Estimates from a network trained on simulations (not calculations).

## β-Lu1.5Al0.5O3/β-In0.25Al0.75GaO3 heterojunction on β-AlGaO3(010)
an ML model of a dielectric-dependent hybrid + spin-orbit coupling results
remark: this method failed a lab check
conduction-band offset (β-Al0.75In0.25GaO3 minus β-Al0.5Lu1.5O3): -1.2 eV

## PbGe0.75Ti0.25O3/Y0.5La0.5ScO3 heterojunction on SrTiO3(001)
an ML model of a dielectric-dependent hybrid + spin-orbit coupling results
remark: this method failed a lab check
conduction-band offset (La0.5Y0.5ScO3 minus PbTi0.25Ge0.75O3): 2.8 eV

## Ca0.5Pb0.5Zr0.25Ti0.75O3/PbSnO3 heterojunction on AgTaO3(001)
an ML model of a dielectric-dependent hybrid + spin-orbit coupling results
remark: this method failed a lab check
conduction-band offset (PbSnO3 minus Ca0.5Pb0.5Zr0.25Ti0.75O3): 0.1 eV

## BaTiO3/PbHf0.25Sn0.75O3 on SrSnO3(001)
an ML model of a dielectric-dependent hybrid + spin-orbit coupling results
remark: this method failed a lab check
conduction-band offset (PbHf0.25Sn0.75O3 minus BaTiO3): 0.7 eV

## β-Ga2O3/β-Al1.25In0.5Ga0.25O3 heterojunction on β-Al0.25In0.25Ga1.5O3(001)
an ML model of a dielectric-dependent hybrid + spin-orbit coupling results
remark: this method failed a lab check
conduction-band offset (β-Al1.25In0.5Ga0.25O3 minus β-Ga2O3): 0.5 eV

## β-Al0.75In0.5Ga0.75O3/β-Ga2O3 heterojunction on β-Al1.25Ga0.75O3(001)
an ML model of a dielectric-dependent hybrid + spin-orbit coupling results
remark: this method failed a lab check
conduction-band offset (β-Ga2O3 minus β-Al0.75In0.5Ga0.75O3): 0.1 eV

## β-Ga1.25Al0.75O3/β-In0.5Al0.5GaO3 heterojunction on β-Al0.25Ga1.75O3(010)
an ML model of a dielectric-dependent hybrid + spin-orbit coupling results
remark: this method failed a lab check
conduction-band offset (β-Al0.5In0.5GaO3 minus β-Al0.75Ga1.25O3): -0.9 eV

## SrSnO3/Ca0.5Ba0.5TiO3 heterojunction on BaSn0.5Ti0.5O3(001)
an ML model of a dielectric-dependent hybrid + spin-orbit coupling results
remark: this method failed a lab check
conduction-band offset (Ba0.5Ca0.5TiO3 minus SrSnO3): -0.1 eV

## Ag0.5K0.5TaO3/Sr0.5Ba0.5ZrO3 heterojunction on Sr0.5Pb0.5Zr0.75Ti0.25O3(001)
an ML model of a dielectric-dependent hybrid + spin-orbit coupling results
remark: this method failed a lab check
conduction-band offset (Ba0.5Sr0.5ZrO3 minus K0.5Ag0.5TaO3): 1.5 eV

## β-AlGa0.75In0.25O3/β-In0.5Al1.5O3 heterojunction on β-Al0.5Ga1.5O3(001)
an ML model of a dielectric-dependent hybrid + spin-orbit coupling results
remark: this method failed a lab check
conduction-band offset (β-Al1.5In0.5O3 minus β-AlIn0.25Ga0.75O3): 0.2 eV

## β-Al0.75Ga1.25O3/β-Al0.5In0.25Ga1.25O3 on β-Al0.5In0.25Ga1.25O3(001)
an ML model of a dielectric-dependent hybrid + spin-orbit coupling results
remark: this method failed a lab check
conduction-band offset (β-Al0.5In0.25Ga1.25O3 minus β-Al0.75Ga1.25O3): -0.4 eV

## β-AlGaO3/β-Ga1.75In0.25O3 heterojunction on β-Al0.75Ga1.25O3(−201)
an ML model of a dielectric-dependent hybrid + spin-orbit coupling results
remark: this method failed a lab check
conduction-band offset (β-In0.25Ga1.75O3 minus β-AlGaO3): -1.0 eV

## PbHfO3/Pb0.5Ca0.5SnO3 heterojunction on LaScO3(001)
an ML model of a dielectric-dependent hybrid + spin-orbit coupling results
remark: this method failed a lab check
conduction-band offset (Ca0.5Pb0.5SnO3 minus PbHfO3): -0.3 eV

## BaHf0.5Ti0.5O3/PbSnO3 on Ba0.5Sr0.5Hf0.75Ti0.25O3(001)
an ML model of a dielectric-dependent hybrid + spin-orbit coupling results
remark: this method failed a lab check
conduction-band offset (PbSnO3 minus BaHf0.5Ti0.5O3): -0.6 eV

## Y0.5La0.5LuO3/Pb0.5Sr0.5ZrO3 heterojunction on PbHfO3(001)
an ML model of a dielectric-dependent hybrid + spin-orbit coupling results
remark: this method failed a lab check
conduction-band offset (Sr0.5Pb0.5ZrO3 minus La0.5Y0.5LuO3): -1.8 eV

## LaInO3/BaSnO3 heterojunction on Sr0.5Pb0.5HfO3(001)
an ML model of a dielectric-dependent hybrid + spin-orbit coupling results
remark: this method failed a lab check
conduction-band offset (BaSnO3 minus LaInO3): -2.4 eV

## LaSc0.25Ga0.75O3/BaSn0.25Hf0.75O3 heterojunction on AgNbO3(001)
an ML model of a dielectric-dependent hybrid + spin-orbit coupling results
remark: this method failed a lab check
conduction-band offset (BaHf0.75Sn0.25O3 minus LaGa0.75Sc0.25O3): -0.6 eV

## PbSnO3/LaAlO3 heterojunction on La0.5Bi0.5Al0.75Sc0.25O3(001)
an ML model of a dielectric-dependent hybrid + spin-orbit coupling results
remark: this method failed a lab check
conduction-band offset (LaAlO3 minus PbSnO3): 1.8 eV

## β-Ga1.25Al0.75O3/β-Al1.25In0.25Ga0.5O3 heterojunction on β-In0.5Ga1.5O3(−201)
an ML model of a dielectric-dependent hybrid + spin-orbit coupling results
remark: this method failed a lab check
conduction-band offset (β-Al1.25In0.25Ga0.5O3 minus β-Al0.75Ga1.25O3): 0.2 eV

## Ba0.5Ca0.5ZrO3/La0.5Bi0.5In0.5Y0.5O3 on Sr0.5Pb0.5HfO3(001)
an ML model of a dielectric-dependent hybrid + spin-orbit coupling results
remark: this method failed a lab check
conduction-band offset (La0.5Bi0.5In0.5Y0.5O3 minus Ba0.5Ca0.5ZrO3): -0.2 eV

## BaTi0.5Hf0.5O3/LaScO3 heterojunction on Ba0.5Sr0.5Hf0.75Sn0.25O3(001)
an ML model of a dielectric-dependent hybrid + spin-orbit coupling results
remark: this method failed a lab check
conduction-band offset (LaScO3 minus BaHf0.5Ti0.5O3): 1.9 eV

## KNbO3/PbTiO3 heterojunction on SrSn0.5Ti0.5O3(001)
an ML model of a dielectric-dependent hybrid + spin-orbit coupling results
remark: this method failed a lab check
conduction-band offset (PbTiO3 minus KNbO3): 0.5 eV

## Sr0.5Pb0.5Hf0.25Ge0.75O3/YIn0.25Al0.75O3 heterojunction on Sr0.5Pb0.5Hf0.25Ge0.75O3(001)
an ML model of a dielectric-dependent hybrid + spin-orbit coupling results
remark: this method failed a lab check
conduction-band offset (YAl0.75In0.25O3 minus Sr0.5Pb0.5Hf0.25Ge0.75O3): 2.5 eV

## BaGe0.5Ti0.5O3/KTaO3 heterojunction on BaTi0.5Ge0.5O3(001)
an ML model of a dielectric-dependent hybrid + spin-orbit coupling results
remark: this method failed a lab check
conduction-band offset (KTaO3 minus BaTi0.5Ge0.5O3): -0.8 eV

## β-Al1.25In0.25Ga0.5O3/β-AlGa0.75In0.25O3 heterojunction on β-Al0.75Ga1.25O3(−201)
an ML model of a dielectric-dependent hybrid + spin-orbit coupling results
remark: this method failed a lab check
conduction-band offset (β-AlIn0.25Ga0.75O3 minus β-Al1.25In0.25Ga0.5O3): -0.1 eV

## β-Al0.75In0.25GaO3/β-Al0.75Ga1.25O3 on β-Al1.5In0.25Ga0.25O3(001)
an ML model of a dielectric-dependent hybrid + spin-orbit coupling results
remark: this method failed a lab check
conduction-band offset (β-Al0.75Ga1.25O3 minus β-Al0.75In0.25GaO3): 0.3 eV

## β-B0.25In0.25Ga1.5O3/β-Ga1.25Al0.75O3 heterojunction on β-Ga2O3(−201)
an ML model of a dielectric-dependent hybrid + spin-orbit coupling results
remark: this method failed a lab check
conduction-band offset (β-Al0.75Ga1.25O3 minus β-B0.25In0.25Ga1.5O3): 0.5 eV

## BiGaO3/LaGa0.75Al0.25O3 heterojunction on SrTiO3(001)
an ML model of a dielectric-dependent hybrid + spin-orbit coupling results
remark: this method failed a lab check
conduction-band offset (LaAl0.25Ga0.75O3 minus BiGaO3): 1.6 eV

## La0.5Bi0.5Lu0.5Y0.5O3/LaInO3 heterojunction on Sr0.5Pb0.5ZrO3(001)
an ML model of a dielectric-dependent hybrid + spin-orbit coupling results
remark: this method failed a lab check
conduction-band offset (LaInO3 minus La0.5Bi0.5Lu0.5Y0.5O3): 0.1 eV

## β-Al0.5In0.25Ga1.25O3/β-Ga0.5Al1.5O3 heterojunction on β-Al1.25In0.25Ga0.5O3(001)
an ML model of a dielectric-dependent hybrid + spin-orbit coupling results
remark: this method failed a lab check
conduction-band offset (β-Al1.5Ga0.5O3 minus β-Al0.5In0.25Ga1.25O3): 1.1 eV

## β-AlGa0.75In0.25O3/β-Ga2O3 heterojunction on β-AlGaO3(001)
an ML model of a dielectric-dependent hybrid + spin-orbit coupling results
remark: this method failed a lab check
conduction-band offset (β-Ga2O3 minus β-AlIn0.25Ga0.75O3): -0.5 eV

## β-Al1.25In0.25Ga0.5O3/β-Al0.5In0.25Ga1.25O3 heterojunction on β-Ga2O3(010)
an ML model of a dielectric-dependent hybrid + spin-orbit coupling results
remark: this method failed a lab check
conduction-band offset (β-Al0.5In0.25Ga1.25O3 minus β-Al1.25In0.25Ga0.5O3): -0.5 eV